Surrogate-model predictions

formula	functional	remark	result
Fm-3m rubidium selenide (110)/P63mc gallium nitride (11-20)	estimated r2SCAN+rVV10	-	work of interfacial separation 0.7 J m⁻²
P63/mmc La(0001) on P-3m1 ZrS2(0001)	estimated r2SCAN+rVV10	this method failed a lab check: work of separation	work of interfacial separation 2.34 J m⁻²
F-43m NiMnSb(111) on Im-3m Li(110)	estimated r2SCAN+rVV10	-	work of interfacial separation 1.92 J m⁻²
titanium aluminide (101)–TaN-terminated ditantalum nitride (10−11) interface	estimated r2SCAN+rVV10	this method has passed no lab check, and failed one on pairs that react	work of separation (WoS) 3.1 J m⁻²
Im-3m Fe(110) on Pm-3m KMgH3(110)	estimated r2SCAN+rVV10	this method failed a lab check: work of separation	work of interfacial separation 1.79 J m⁻²
Pn-3m cuprous oxide (111)/P-3m1 lanthanum oxide (0001)	estimated r2SCAN+rVV10	-	work of interfacial separation 1.35 J m⁻²
I4/mcm Ta2B(001) on P63/mcm Sc5Si3(0001)	estimated r2SCAN+rVV10	-	work of interfacial separation 3.42 J m⁻²
Fm-3m copper(100)/P63/mmc sodium arsenide (0001)	estimated r2SCAN+rVV10	this method failed a lab check: work of separation	work of interfacial separation 0.99 J m⁻²
I4/mmm NbPd3(001)/Fm-3m niobium nitride (100)	estimated r2SCAN+rVV10	-	work of interfacial separation 3.06 J m⁻²
Fd-3m LaNi2(110) on I4/mmm Mn2Au(001)	estimated r2SCAN+rVV10	-	work of interfacial separation 2.96 J m⁻²
P-6m2 WN(10-10) on Pm-3m Cu3Au(100)	estimated r2SCAN+rVV10	-	work of interfacial separation 2.58 J m⁻²
Fm-3m hafnium nitride (100)/F-43m aluminum antimonide (100)	estimated r2SCAN+rVV10	this method failed a lab check: work of separation	work of interfacial separation 1.81 J m⁻²
Im-3m cesium(100)/F-43m TmNiSb(110)	estimated r2SCAN+rVV10	this method failed a lab check: work of separation	work of interfacial separation 0.8 J m⁻²
Fm-3m Co2FeAl(110)/P4/nmm praseodymium oxychloride (001)	estimated r2SCAN+rVV10	this method failed a lab check: work of separation	work of interfacial separation 0.47 J m⁻²
I41/amd ScVO4(101) on Fm-3m CaF2(110)	estimated r2SCAN+rVV10	-	work of interfacial separation 1.12 J m⁻²
Im-3m iron(100)/Pnnm Pd2B(101)	estimated r2SCAN+rVV10	-	work of interfacial separation 4.04 J m⁻²
P63mc molybdenum mononitride (11-20)/P63/mmc hafnium(0001)	estimated r2SCAN+rVV10	-	work of interfacial separation 4.85 J m⁻²
I4/mmm praseodymium oxytelluride (101)/I41/amd zirconium silicate (100)	estimated r2SCAN+rVV10	-	work of interfacial separation 0.72 J m⁻²
Im-3m chromium(100)/P6/mmm yttrium disilicide (11-20)	estimated r2SCAN+rVV10	-	work of interfacial separation 2.39 J m⁻²
I4/mmm VNi3(001)/Fd-3m LaNi2(110)	estimated r2SCAN+rVV10	-	work of interfacial separation 3.82 J m⁻²
P6/mmm niobium diboride (10-11)/I-42d zinc tin phosphide (100)	estimated r2SCAN+rVV10	this method failed a lab check: work of separation	work of interfacial separation 1.29 J m⁻²
Pm-3m SrMg(110) on Im-3m Nb(111)	estimated r2SCAN+rVV10	-	work of interfacial separation 2.06 J m⁻²
Pm-3m FeCo(110)/Im-3m iron(100)	estimated r2SCAN+rVV10	-	work of interfacial separation 4.68 J m⁻²
I4/mmm VNi3(101)/I41/amd tin(100)	estimated r2SCAN+rVV10	-	work of interfacial separation 3.41 J m⁻²
Fddd titanium disilicide (111)/P63/mmc vanadium aluminum carbide (0001)	estimated r2SCAN+rVV10	-	work of interfacial separation 4.15 J m⁻²
P21/m hafnium tritelluride (001)/Pm-3n tungsten(110)	estimated r2SCAN+rVV10	-	work of interfacial separation 2.29 J m⁻²
Cmcm YGe(111)/Im-3m tantalum(110)	estimated r2SCAN+rVV10	-	work of interfacial separation 3.25 J m⁻²
P21/c LaTaO4(100) on Fm-3m NaI(110)	estimated r2SCAN+rVV10	-	work of interfacial separation 0.48 J m⁻²
Pm-3m HfIr3(111) on Fm-3m Au(111)	estimated r2SCAN+rVV10	-	work of interfacial separation 3.71 J m⁻²
P4/mmm PdHg(110)/P-3m1 magnesium chloride (0001)	estimated r2SCAN+rVV10	this method failed a lab check: work of separation	work of interfacial separation 0.2 J m⁻²
Fd-3m YPt2(110)/Pm-3m ErMg(110)	estimated r2SCAN+rVV10	-	work of interfacial separation 3.43 J m⁻²
Fd-3m NdMg2(111)/Fd-3m carbon(111)	estimated r2SCAN+rVV10	this method failed a lab check: work of separation	work of interfacial separation 3.91 J m⁻²